Neural-network predictions.

ML-r²SCAN+rVV10 run on Mo (110)/MoSe2 monolayer junction finished: unrelaxed work of separation W_sep = 1.6 J m-2
ML-r²SCAN+rVV10 run on monolayer PdSe2 on Zn(10-10) finished: unrelaxed work of separation W_sep = 0.5 J m-2
ML-r²SCAN+rVV10 run on monolayer SnSe on VTe2 finished: unrelaxed work of separation W_sep = 0.4 J m-2
ML-r²SCAN+rVV10 run on Ti (0001)/GeS monolayer junction finished: unrelaxed work of separation W_sep = 5.5 J m-2
ML-r²SCAN+rVV10 run on Mg (10-10)/SnS2 monolayer junction finished: unrelaxed work of separation W_sep = 7.2 J m-2
ML-r²SCAN+rVV10 run on Nb (110)/α-In2Se3 monolayer (tetrahedral In down) junction finished: unrelaxed work of separation W_sep = 5.5 J m-2
ML-r²SCAN+rVV10 run on HfN (100)/ZrNCl monolayer junction finished: unrelaxed work of separation W_sep = 1.5 J m-2
ML-r²SCAN+rVV10 run on Sn (101)/antimonene monolayer junction finished: unrelaxed work of separation W_sep = 0.4 J m-2